Estimates, from a fitted model

Each compound, then its ML-estimated thermal conductivity κ [W/(m K)]
EuZn0.3Cd1.7Sb2 1.59
monoclinic AsS0.06Se1.94 (C2, No. 5) 1.25
Ag3AsSe4 0.371
Sr4La3DyO10 1.10
Zn0.99Mg0.01S 14.5
Sb12Se 7.3
NaBi3Se5 0.68
Ni2MgTe3 6.6
AgTl2H3 14.4
NdTlCdSb2 1.05
ZnSnAs1.3P0.7 2.95
orthorhombic BaAg2SiSe4 (I222, No. 23) 0.477
Ag6Hg2I11K 0.216
Rb2Ni3O4 3.26
Cs2Nb3Ru3O13 2.03
Mo3C8.91B0.09S22 4.57
Nb2Ag2Bi2Se2O7 0.77
TlCdSClO4 0.99
Tb3Co3Rh4 15.9
H2Se (selenium hydride) 4.19
Al3Si2Mo4S14 2.48
BaAl2Se4 1.41
InBiS3 0.82
Er2Pd2O7 4.81
CoGe2S5 3.80
Sr2ZrCo2Se6O18 1.35
Rb4Si5O12 1.87
GaPd5 49.5
AlPd2HO6 8.6
Mg2Ge0.45Si0.55 4.07
Si0.98Cu0.02 29.8
LiAl2AgTe4 1.38